Estimates for ideal, clean interfaces

Zr<sub>3</sub>AlN(021) grown on Si(100) by ML-predicted r2SCAN+rVV10 (remark: this method failed a lab check: work of separation) → W<sub>sep</sub> 3.12 J/m^2
Ti(0001) grown on RbDyO<sub>2</sub>(10-14) by ML-predicted r2SCAN+rVV10 (remark: this method failed a lab check: work of separation) → W<sub>sep</sub> 1.89 J/m^2
K<sub>3</sub>Sb(10-10) grown on Na<sub>2</sub>S(111) by ML-predicted r2SCAN+rVV10 → W<sub>sep</sub> 0.23 J/m^2
Bi<sub>2</sub>GeTe<sub>4</sub>(0001) grown on AgAlTe<sub>2</sub>(110) by ML-predicted r2SCAN+rVV10 → W<sub>sep</sub> 0.19 J/m^2
Nb<sub>3</sub>Sn(100) grown on Na(110) by ML-predicted r2SCAN+rVV10 → W<sub>sep</sub> 1.22 J/m^2
Pm-3m PdCu3(100) on Fm-3m Al(100) by ML-predicted r2SCAN+rVV10 → W<sub>sep</sub> 3.8 J/m^2
LaS(100) grown on TbHg(110) by ML-predicted r2SCAN+rVV10 → W<sub>sep</sub> 1.35 J/m^2
Zr<sub>5</sub>Te<sub>6</sub>(10-10) grown on Nb(110) by ML-predicted r2SCAN+rVV10 → W<sub>sep</sub> 2.57 J/m^2
Ti(10-10) grown on Er(0001) by ML-predicted r2SCAN+rVV10 → W<sub>sep</sub> 3.14 J/m^2
NdOCl(001) grown on NaBiO<sub>3</sub>(0001) by ML-predicted r2SCAN+rVV10 → W<sub>sep</sub> 0.27 J/m^2
C2/m TaAs2(20-1) on P6/mmm SrPd5(10-10) by ML-predicted r2SCAN+rVV10 → W<sub>sep</sub> 2.83 J/m^2
TaSb<sub>2</sub>(10-1) grown on Pt<sub>3</sub>Si(11-1) by ML-predicted r2SCAN+rVV10 → W<sub>sep</sub> 2 J/m^2
TiIr<sub>3</sub>(110) grown on tetragonal YSi<sub>2</sub>(001) by ML-predicted r2SCAN+rVV10 → W<sub>sep</sub> 5.37 J/m^2
CuZn(110)/polar orthorhombic hafnia-structured ZrO<sub>2</sub>(210) stack by ML-predicted r2SCAN+rVV10 (remark: this method failed a lab check: a work of adhesion's change between two substrates) → W<sub>sep</sub> 0.99 J/m^2
P63/mmc Nb4AlC3(0001) on Pm-3m NbIr3(100) by ML-predicted r2SCAN+rVV10 → W<sub>sep</sub> 6.26 J/m^2
Fm-3m Ca(100) on Pm-3m NiAl(110) by ML-predicted r2SCAN+rVV10 → W<sub>sep</sub> 1.85 J/m^2
Ce(001) on NiGe(011) (MnP structure) by ML-predicted r2SCAN+rVV10 (remark: this method has passed no lab check, and failed one on pairs that react) → W<sub>sep</sub> 3.15 J/m^2
Ga(111) grown on YSi(010) by ML-predicted r2SCAN+rVV10 → W<sub>sep</sub> 2.08 J/m^2
Pm-3m ScPt(110) on P-3m1 CaZn2As2(10-11) by ML-predicted r2SCAN+rVV10 (remark: this method failed a lab check: work of separation) → W<sub>sep</sub> 1.27 J/m^2
Fm-3m CoSi2(111) on Pc Ag2ZnSiS4(010) by ML-predicted r2SCAN+rVV10 (remark: this method failed a lab check: work of separation) → W<sub>sep</sub> 1.13 J/m^2
hexagonal Co(0001) grown on LaSe(100) by ML-predicted r2SCAN+rVV10 → W<sub>sep</sub> 2.13 J/m^2
Sc(0001)/Sr-terminated SrHfO<sub>3</sub>(101) stack by ML-predicted r2SCAN+rVV10 (remark: this method failed a lab check: a work of adhesion's change between two substrates) → W<sub>sep</sub> 1.53 J/m^2
Ama2 Sr2SnS4(100) on P212121 ZnO2H2(001) by ML-predicted r2SCAN+rVV10 → W<sub>sep</sub> 0.72 J/m^2
Pd(111)/SrO-terminated SrTiO<sub>3</sub>(001) stack by ML-predicted r2SCAN+rVV10 (remark: this method failed a lab check: a work of adhesion's change between two substrates) → W<sub>sep</sub> 1.08 J/m^2
CaAg(001) grown on LaRu<sub>2</sub>(100) by ML-predicted r2SCAN+rVV10 → W<sub>sep</sub> 2.16 J/m^2
TiRu(110) grown on Ti(10-10) by ML-predicted r2SCAN+rVV10 → W<sub>sep</sub> 4.58 J/m^2
Pnma PtGe(001) on P213 OsSi(110) by ML-predicted r2SCAN+rVV10 (remark: this method failed a lab check: work of separation) → W<sub>sep</sub> 2.91 J/m^2
Fm-3m ScSb(100) on Pnma CuSbS2(001) by ML-predicted r2SCAN+rVV10 (remark: this method failed a lab check: work of separation) → W<sub>sep</sub> 0.67 J/m^2
P6/mmm BaAg5(11-21) on Cmcm Fe3Al2Si4(010) by ML-predicted r2SCAN+rVV10 → W<sub>sep</sub> 2.06 J/m^2
R-3c InF3(10-14) on R-3c InBO3(10-14) by ML-predicted r2SCAN+rVV10 → W<sub>sep</sub> 2.17 J/m^2
I-42d ZnGeP2(100) on Pnma CaTiO3(010) by ML-predicted r2SCAN+rVV10 → W<sub>sep</sub> 1.09 J/m^2
YPt<sub>2</sub>(111) grown on Yb(100) by ML-predicted r2SCAN+rVV10 → W<sub>sep</sub> 3.02 J/m^2